1. InBiSe [Pnma], (011) face, from the bulk band edges: ML-r2SCAN+rVV10 CBM depth below vacuum 4.4 eV
2. Ho2Ni2In [Cmmm]: ML-DFT-r2SCAN smallest principal Drude plasma energy ħω_p 3.1 eV